| Crystal | Symmetry | Functional | R2SCAN gap with the coupling [eV] |
|---|---|---|---|
| KAlS3 | P21/c | ML-r2SCAN + spin-orbit coupling | 3.1 |
| Ag2SbNbO6 | P4/mmm | ML-r2SCAN + spin-orbit coupling | 1.2 |
| Hf3FeNi2Te5 | F-43m | ML-r2SCAN + spin-orbit coupling | 0.2 |
| C15H13I2ClN2O3 | P-1 | ML-r2SCAN + spin-orbit coupling | 2.6 |
| Ca3Pd3(BO3)4 | I-43d | ML-r2SCAN + spin-orbit coupling | 1.5 |
| NaScCr2MoO11 | P-1 | ML-r2SCAN + spin-orbit coupling | 2.7 |
| C13H17NO2S | P-1 | ML-r2SCAN + spin-orbit coupling | 3.3 |
| Na3PaO4 | Fmmm | ML-r2SCAN + spin-orbit coupling | 3.3 |